Estimates from a network trained on simulations (not first-principles results)

When CsF₇Gd₂ [Cmmm] is calculated with ML-r²SCAN (remark: without LO-TO splitting), the highest zone-center phonon frequency is 484 cm⁻¹. When P-3m1 CaMg2N2(0001) on P63/mmc InSe(0001) is calculated with ML-r2SCAN+rVV10 with HSE06 band edges, the valence offset (film less substrate) is 1.11 eV.